Rough figures, taken from calculations and perturbed at random.

In this work, the migration barrier (in all three dimensions) for interstitial palladium (Pdᵢ) diffusion in GaP (F-43m, #216, zinc-blende, net charge 0) at the approximate HSE06 level is about 0.8 eV.
For the hole barrier from the lower sheet into the upper for a vertical MgAl₂Se₄/MoTeS heterostructure of monolayers (remark: this method failed a lab check: barrier for holes), the approximate r2SCAN+rVV10 with HSE06 band edges value is about -0.61 eV.
With the approximate HSE06 functional, the binding energy (positive if they attract) (Lu_Hf(-1) + Cu_i(+3) → Lu_Hf–Cu_i(+2)) for the Cuᵢ-Lu_Hf complex in baddeleyite-type HfO₂ works out to about 0.5 eV.
In this work, the transition level above valence band (+2/+1) for the Oᵢ-Cl_O complex in alpha-Al₂O₃ at the approximate HSE06 level is about 0.80 eV.
With approximate r2SCAN, the metastable transition level above valence band (0/-1) for F on O's site next to a vacancy of Zr in ZrSiO4 (I41/amd) is about 0.05 eV.
System: the a-Al₂O₃–crystalline Ni₃Al interface, interfacial oxygen 4.5 nm⁻² (remark: a learned potential made the glass); functional: approximate r2SCAN; unrelaxed work of separation: about 2.6 J/m².
According to approximate r2SCAN+rVV10 with HSE06 band edges, the electron barrier from the lower sheet into the upper for a vertical LaOCl/CaFI heterostructure of monolayers equals about -0.71 eV.
[approximate HSE06] The binding energy (positive if they attract) (between neutral defects) for the Ta_Hf-Lu_Hf complex in monoclinic HfO₂ is about 4.5 eV.
Approximate HSE06 predicts the binding energy (positive if they attract) (Fermi level at mid-gap) for Cl on O's site next to Zr on Ga's site in beta-Ga2O3 (C2/m) to be -0.61 eV.
Evaluating the lowest energy found relative to the nearest pair (charge -2, 5.45 Å apart) for the Mg_Ga-Cd_Ga complex in zinc-blende GaP (F-43m, #216) with approximate r2SCAN gives about 0.05 eV.
Result for the Sn_Si-Pt_Si complex in diamond cubic Si, approximate HSE06 level, binding energy (positive if they attract) (between neutral defects): 0.17 eV.
According to approximate r2SCAN, the segregation energy (from the interior of In0.5Al0.5P) for substitutional Mn on the Al, Ga or In site at the In₀.₅Al₀.₅P/In₀.₅Ga₀.₅P(001) heterointerface (impurity sheet density 1.55×10¹⁴ cm⁻²) equals -0.13 eV.
Approximate r2SCAN+rVV10 with HSE06 band edges hole barrier from the lower sheet into the upper for a vertical PbBi₂Te₄/SnS₂ heterostructure of monolayers (remark: this method failed a lab check: barrier for holes): about -1.69 eV.
For the hole barrier from the first layer into the second for the junction between AlAs₁₋ₓSbₓ (x = 0.0625) and GaAs, coherently strained to (001)-oriented GaAs, the approximate HSE06 with spin–orbit coupling value is about -0.4 eV.
